# ML estimates for known or invented materials

Compound	Symmetry	Functional	Result
Br₄CaK₂	#55	ML-r2SCAN and r2SCAN+rVV10	ε_inf 2.72
FeLaMgO₆Ta	#7	ML-HSE06	ε_inf 4.26
Y2Fe2O5	C2/m	ML-HSE06	ε_inf 4.35
AlBr₄Li	#145	ML-r2SCAN	r2SCAN high-frequency relative permittivity 2.87
Ba₂Hf₃O₈	#12	ML-HSE06	ε_inf 3.43
HfN₈Th₄Ti	#122	ML-r2SCAN	r2SCAN high-frequency relative permittivity 9.3
P₄Sn₃	#227	ML-HSE06	ε_inf 11.9
CaCdSi2O6	C2/c	ML-r2SCAN	ε_inf 3.04